Neural-network predictions (not first-principles results)

InAlP2 (001)–Sc5Si3 interface | ML-r2SCAN | interface energy: -0.62 J/m²
AlGaAs2 (110)–Hf2Au interface | ML-r2SCAN | interface energy: 0.53 J/m²
c-BN (001)–Ca5Sb3 interface | ML-r2SCAN | interface energy: 3.48 J/m²
Cu2Sb on InP(110) | ML-r2SCAN | interface energy: 0.59 J/m²
ZnO (000-1)–Y2In interface | ML-r2SCAN | interface energy: -6.71 J/m²
GaN (10-10)–RhTe interface | ML-r2SCAN | interface energy: 1.50 J/m²
Si (001)–NbPtSi interface | ML-r2SCAN | interface energy: 1.13 J/m²
InAlAs2 (110)–BePd interface | ML-r2SCAN | interface energy: 0.78 J/m²
InGaAs2 (001)–RhO2 interface | ML-r2SCAN | interface energy: -2.10 J/m²
c-BN (110)–TaS2 interface | ML-r2SCAN | interface energy: 2.74 J/m²
ScNi2Ga on c-BN(110) | ML-r2SCAN | interface energy: 2.95 J/m²
AlGaSb2 (110)–Eu interface | ML-r2SCAN | interface energy: -2.60 J/m²
LuB2 on AlGaAs2(110) | ML-r2SCAN | interface energy: 0.94 J/m²
AuSn on InAlP2(110) | ML-r2SCAN | interface energy: 0.64 J/m²
ZrMo2 on GaAs(001) | ML-r2SCAN | interface energy: 0.08 J/m²
BeTe (001)–Y2In interface | ML-r2SCAN | interface energy: -0.87 J/m²
H-terminated diamond (111)–Ir interface | ML-r2SCAN | interface energy: 1.87 J/m²
Cd2SeTe (110)–TiPt3 interface | ML-r2SCAN | interface energy: 1.02 J/m²
GaAs (110)–NiGe interface | ML-r2SCAN | interface energy: 1.13 J/m²
CuTe on GaAs(110) | ML-r2SCAN | interface energy: 0.56 J/m²
IrO2 on ZnO(0001) | ML-r2SCAN | interface energy: 1.17 J/m²
AlGaAs2 (110)–GdB2 interface | ML-r2SCAN | interface energy: 0.25 J/m²
Lu3Si5 on ZnS(110) | ML-r2SCAN | interface energy: -0.49 J/m²
GaP (001)–ZrGe interface | ML-r2SCAN | interface energy: 0.36 J/m²
AlP (001)–ScB2 interface | ML-r2SCAN | interface energy: 1.09 J/m²
TaPd3 on CdTe(110) | ML-r2SCAN | interface energy: 0.71 J/m²
Ga2AsP (110)–Be4B interface | ML-r2SCAN | interface energy: 1.43 J/m²
β-Ga2O3 (010)–AuZn interface | ML-r2SCAN | interface energy: 1.11 J/m²
Ni2Ge on AlAs(110) | ML-r2SCAN | interface energy: 1.12 J/m²
diamond (110)–PtBi2 interface | ML-r2SCAN | interface energy: 4.62 J/m²
RhSi on F-terminated diamond(110) | ML-r2SCAN | interface energy: -3.03 J/m²
GaN (10-10)–Hf3Si2 interface | ML-r2SCAN | interface energy: 0.56 J/m²